A fitted model's guesses for known or invented materials (not simulated directly).

Compound & Symmetry & Theory & Remark & Result \\
\hline
largely disordered BaTa/a-Al$_2$O$_3$ interface & - & ML-r2SCAN & a learned potential made the glass & unrelaxed work of separation 2.8 J/m² \\
La6PdAg & I4/mmm & ML-r2SCAN & - & phonon-limited resistivity at 300 K 98 μΩ cm \\